NaBiCrMoO8 in I-4 by ML-r²SCAN → ε_s 29.8
Sr4Ni2SeO7 in P-1 by ML-r²SCAN+U → estimated E_gap 1.02 eV